ScRh₂Ge (scandium rhodium germanide) (space group P4/mmm) | ML-r2SCAN meta-GGA | Drude plasma frequency 4.51 eV
intermetallic Ba₂Rh₂Bi (space group C2/c) | ML-r2SCAN meta-GGA | Drude plasma frequency 1.74 eV
SrCa₂LaZn₈Au₇ (space group I4/mmm) | ML-r2SCAN meta-GGA | Drude plasma frequency 4.50 eV
Fe9Pd7 (space group R3m) | ML-r2SCAN, from the Fermi surface | ⟨ω_p⟩ 5.30 eV
BaMoRhP2 (space group I-4m2) | ML-r2SCAN meta-GGA | Drude plasma frequency 2.93 eV
La₂Zr₃Al₃V₄Ge₂ (space group I4/mmm) | ML-r2SCAN meta-GGA | Drude plasma frequency 1.95 eV
intermetallic PtAg₂Au₅ (space group Pbam) | ML-r2SCAN meta-GGA | Drude plasma frequency 6.30 eV
NiSc₄N₃ (nickel scandium nitride) (space group P4mm) | ML-r2SCAN meta-GGA | Drude plasma frequency 3.25 eV
LaMn₂Al₅Ni₄Pt₈ (space group P6̄2m) | ML-r2SCAN meta-GGA | Drude plasma frequency 3.07 eV
FeSi₃₅C₃₆ (space group P3m1) | ML-r2SCAN meta-GGA | Drude plasma frequency 1.65 eV
Ta₄SiP (space group P4/mcc) | ML-r2SCAN meta-GGA | Drude plasma frequency 3.69 eV
TaNb2Mo (space group P4/mmm) | ML-r2SCAN meta-GGA | Drude plasma frequency 7.82 eV
ZrCuAs₂ (zirconium copper arsenide) (space group P4/nmm) | ML-r2SCAN meta-GGA | Drude plasma frequency 4.58 eV
ordered Ba₀.₁₂₅Sr₀.₃₇₅Ca₀.₅Cu₂Pt (space group Amm2) | ML-r2SCAN meta-GGA | Drude plasma frequency 3.43 eV
intermetallic Zr₆AuIn (space group P4/mmm) | ML-r2SCAN meta-GGA | Drude plasma frequency 3.21 eV
HfZr5Ni4 (space group P2/c) | ML-r2SCAN meta-GGA | Drude plasma frequency 2.49 eV